Calculated results with some random noise added

B4 ZnO, Li on Zn's site next to a vacancy of Zn; approximate HSE06 (remark: Li_Zn probably holds its hole too weakly here); binding energy evaluated at mid-gap: 0.06 eV